Task: estimate the ML-DFT (r2SCAN) result for amorphous Mg$_{0.67}$Si$_{0.33}$O$_{0.68}$N$_{0.43}$ (remark: a learned potential made the glass).
Answer: formation energy per atom -2.13 eV atom⁻¹

Q: What does ML-DFT (r2SCAN) give for amorphous SiO$_{2}$-MgO-Ta$_{2}$O$_{5}$ (molar ratio 47.6:46.6:5.8) (remark: a learned potential made the glass)?
A: The formation energy per atom is -2.93 eV atom⁻¹.

Q: What does ML-r²SCAN+D3 give for amorphous S$_{56}$Se$_{23}$Ga$_{12}$Si$_{9}$ (remark: a learned potential made the glass)?
A: The formation energy per atom is -0.27 eV atom⁻¹.

Task: estimate the ML-DFT (r2SCAN) result for amorphous Sb73Y27 oxynitride with 23% N (remark: a learned potential made the glass).
Answer: formation energy per atom -1.81 eV atom⁻¹

Task: estimate the ML-DFT (r2SCAN) result for amorphous Si$_{0.74}$Mg$_{0.17}$Y$_{0.09}$O$_{1.43}$N$_{0.23}$ (remark: a learned potential made the glass).
Answer: formation energy per atom -2.69 eV atom⁻¹

Q: What does ML-DFT (r2SCAN) give for amorphous Ta$_{0.62}$Si$_{0.38}$O$_{1.28}$N$_{0.69}$ (remark: a learned potential made the glass)?
A: The formation energy per atom is -2.16 eV atom⁻¹.

Task: estimate the ML-DFT (r2SCAN) result for amorphous MgO-SiO$_{2}$-Al$_{2}$O$_{3}$ (molar ratio 53.7:32:14.3) (remark: a learned potential made the glass).
Answer: formation energy per atom -2.97 eV atom⁻¹

Q: What does ML-DFT (r2SCAN) give for amorphous Al$_{0.73}$Si$_{0.27}$O$_{1.21}$N$_{0.28}$ (remark: a learned potential made the glass)?
A: The formation energy per atom is -2.66 eV atom⁻¹.

Task: estimate the ML-DFT (r2SCAN) result for amorphous As71La23Ta6 oxide (remark: a learned potential made the glass).
Answer: formation energy per atom -2.32 eV atom⁻¹

Task: estimate the ML-DFT (r2SCAN) result for amorphous Al$_{2}$O$_{3}$-TiO$_{2}$-SiO$_{2}$ (molar ratio 49.3:40.3:10.4) (remark: a learned potential made the glass).
Answer: formation energy per atom -3.09 eV atom⁻¹

Q: What does ML-r²SCAN+D3 give for amorphous S$_{82}$Ge$_{18}$ (remark: a learned potential made the glass)?
A: The formation energy per atom is -0.11 eV atom⁻¹.

Q: What does ML-DFT (r2SCAN) give for amorphous As78Ta22 oxide (remark: a learned potential made the glass)?
A: The formation energy per atom is -2.09 eV atom⁻¹.

Task: estimate the ML-r²SCAN+D3 result for amorphous Si$_{48}$S$_{22}$Ga$_{18}$Te$_{12}$ (remark: a learned potential made the glass).
Answer: formation energy per atom -0.24 eV atom⁻¹

Q: What does ML-DFT (r2SCAN) give for amorphous Y$_{0.43}$Si$_{0.3}$La$_{0.27}$O$_{0.84}$N$_{0.54}$ (remark: a learned potential made the glass)?
A: The formation energy per atom is -2.69 eV atom⁻¹.

Q: What does ML-r²SCAN+D3 give for amorphous Sb18Ga3Te46Si33 (remark: a learned potential made the glass)?
A: The formation energy per atom is 0.01 eV atom⁻¹.

Q: What does ML-DFT (r2SCAN) give for amorphous SrO-SiO$_{2}$-Al$_{2}$O$_{3}$ (molar ratio 65.6:30.2:4.2) (remark: a learned potential made the glass)?
A: The formation energy per atom is -3.17 eV atom⁻¹.